compound	symmetry	theory	average interband contribution to Im(ε) in the 800–2500 nm range
Ca3La3As2P4Pt6	P-62m	ML-r2SCAN	18.6
Hf7Al2C5	R-3m	ML-r2SCAN	23.2
SrIn6Sn5	Immm	ML-r2SCAN	85.1
Mg2Zn3Ga3	Pmmm	ML-r2SCAN	50.8
Cu2AgAu6Ge	I-4m2	ML-r2SCAN	52.0
ZrTaB4	P6/mmm	ML-r2SCAN	23.4
CrAu8As4	I4/m	ML-r2SCAN	46.7
Ti3Cu3Sb4	P63/mmc	ML-r2SCAN+rVV10	29.2
La5TiMo15O6	P-3m1	ML-r2SCAN	38.4
GdNbGe	I4/mmm	ML-r2SCAN	23.2
La3V2N6	I4/mmm	ML-r2SCAN	3.7
Y3Ag2Sn4	C2/m	ML-r2SCAN	27.0